Surrogate-model predictions for possibly hypothetical materials (not simulated directly).

1. YHo2Al4InCo8 in Pmc21: ML-r2SCAN meta-GGA (remark: 4f levels left out) estimated band gap 0.00 eV
2. KSc3O5 in Pnma: ML-r2SCAN meta-GGA estimated band gap 4.35 eV